# Properties predicted by machine learning for materials that may not exist (not first-principles results)

With ML-r2SCAN+rVV10 with HSE06 band edges, we obtain for the Cdᵢ defect in Y₂CdS₄ (yttrium cadmium sulfide) (Fd-3m) (at the defect's most favorable μ limit) (remark: further charges may be stable) a defect formation enthalpy with the Fermi energy at midgap of -0.17 eV.

Calculations on F on O's site in Y3Ga5O12 (Ia-3d) (in the growth that favours it most) with ML-r2SCAN with HSE06 band edges (remark: further charges may be stable) yield a defect formation enthalpy with the Fermi energy at midgap of -0.20 eV.

With an ML model of the study of a defect (r2SCAN, against HSE06's band edges), we obtain for the Hᵢ defect in TiRhSb (titanium rhodium antimonide) (F-43m) (remark: further charges may be stable) a defect formation enthalpy at mid-gap EF under the growth conditions most favourable to the defect of 1.70 eV.

Calculations on the N_O defect in Y₂CuFeO₅ (yttrium copper iron oxide) (Pmn2₁) (at the defect's most favorable μ limit) with ML-r2SCAN with HSE06 band edges (remark: further charges may be stable) yield a defect formation enthalpy with the Fermi energy at midgap of 3.18 eV.

Calculations on the Fe_Mg defect in MgSeO₃ (Pnma) (at the defect's most favorable μ limit) with ML-r2SCAN with HSE06 band edges (remark: further charges may be stable) yield a defect formation enthalpy with the Fermi energy at midgap of 1.01 eV.

Calculations on the Li_Ta defect in LiTaO₃ (lithium tantalum oxide) (R3c) (at the defect's most favorable μ limit) with ML-r2SCAN with HSE06 band edges (remark: further charges may be stable) yield a defect formation enthalpy with the Fermi energy at midgap of 2.90 eV.

Calculations on the Al_Ta defect in Al₂TaVN₄ (aluminum tantalum vanadium nitride) (Pmmn) (at the defect's most favorable μ limit) with ML-r2SCAN with HSE06 band edges (remark: further charges may be stable) yield a defect formation enthalpy with the Fermi energy at midgap of 0.79 eV.

With ML-r2SCAN with HSE06 band edges, we obtain for Ca vacancy in SrCaSn (Pnma) (in the growth that favours it most) (remark: further charges may be stable) a defect formation enthalpy with the Fermi energy at midgap of 1.30 eV.

With ML-r2SCAN with HSE06 band edges, we obtain for the Gd_Zn defect in CdZn₂S₃ (cadmium zinc sulfide) (Fdd2) (at the defect's most favorable μ limit) (remark: further charges may be stable) a defect formation enthalpy with the Fermi energy at midgap of 0.73 eV.

With ML-r2SCAN with HSE06 band edges, we obtain for the Si_N defect in ordered Sc₀.₅Al₀.₅N (Pmc2₁) (at the defect's most favorable μ limit) (remark: further charges may be stable) a defect formation enthalpy with the Fermi energy at midgap of 3.56 eV.

With ML-r2SCAN with HSE06 band edges, we obtain for the Hᵢ defect in Li₃BS₃ (Pnma) (at the defect's most favorable μ limit) (remark: further charges may be stable) a defect formation enthalpy with the Fermi energy at midgap of 1.79 eV.

Calculations on interstitial H in DyNbO4 (I41/a) with an ML model of the study of a defect (r2SCAN, against HSE06's band edges) (remark: further charges may be stable) yield a defect formation enthalpy at mid-gap EF under the growth conditions most favourable to the defect of 0.96 eV.

With ML-r2SCAN with HSE06 band edges, we obtain for O on P's site in Mg3P2 (Ia-3) (in the growth that favours it most) (remark: further charges may be stable) a defect formation enthalpy with the Fermi energy at midgap of 1.52 eV.

With ML-r2SCAN with HSE06 band edges, we obtain for Li on Be's site in BeO (P42/mnm) (in the growth that favours it most) (remark: further charges may be stable) a defect formation enthalpy with the Fermi energy at midgap of -0.99 eV.

Calculations on the F_O defect in Aurivillius-phase Nb₂Bi₂SrO₉ (Cmc2₁) (at the defect's most favorable μ limit) with ML-r2SCAN with HSE06 band edges (remark: further charges may be stable) yield a defect formation enthalpy with the Fermi energy at midgap of -0.66 eV.

Calculations on the K_Ba defect in paralstonite BaCaC₂O₆ (at the defect's most favorable μ limit) with ML-r2SCAN with HSE06 band edges (remark: further charges may be stable) yield a defect formation enthalpy with the Fermi energy at midgap of -0.79 eV.

Calculations on the Sm_U defect in Lu₂UO₆ (lutetium uranium oxide) (P321) (at the defect's most favorable μ limit) with ML-r2SCAN with HSE06 band edges (remark: further charges may be stable) yield a defect formation enthalpy with the Fermi energy at midgap of 3.25 eV.

Calculations on the O_Sb defect in ordered In₀.₂₅Al₀.₇₅Sb (P-43m) (at the defect's most favorable μ limit) with ML-r2SCAN+rVV10 with HSE06 band edges (remark: further charges may be stable) yield a defect formation enthalpy with the Fermi energy at midgap of 3.10 eV.

With ML-r2SCAN with HSE06 band edges, we obtain for the V_Ti defect in Ba₂PbTiO₆ (barium lead titanium oxide) (P4mm) (at the defect's most favorable μ limit) (remark: further charges may be stable) a defect formation enthalpy with the Fermi energy at midgap of 4.63 eV.

Calculations on the F_Se defect in Ba₂B₄Se₁₃ (P2₁/c) (at the defect's most favorable μ limit) with ML-r2SCAN with HSE06 band edges (remark: further charges may be stable) yield a defect formation enthalpy with the Fermi energy at midgap of 0.99 eV.

With ML-r2SCAN with HSE06 band edges, we obtain for the Sb_Ge defect in Ni₆GeO₈ (Fm-3m) (at the defect's most favorable μ limit) (remark: further charges may be stable) a defect formation enthalpy with the Fermi energy at midgap of 0.40 eV.

With an ML model of the study of a defect (r2SCAN, against HSE06's band edges), we obtain for the Hᵢ defect in orthorhombic antiperovskite Ba₃SiO (remark: further charges may be stable) a defect formation enthalpy at mid-gap EF under the growth conditions most favourable to the defect of 0.45 eV.

With ML-r2SCAN with HSE06 band edges, we obtain for the Oᵢ defect in YTiIrO₆ (yttrium titanium iridium oxide) (C2/c) (at the defect's most favorable μ limit) (remark: further charges may be stable) a defect formation enthalpy with the Fermi energy at midgap of 2.26 eV.

With ML-r2SCAN+rVV10 with HSE06 band edges, we obtain for In vacancy in Cs8In6Te9As2S10 (Pna21) (in the growth that favours it most) (remark: further charges may be stable) a defect formation enthalpy with the Fermi energy at midgap of 1.22 eV.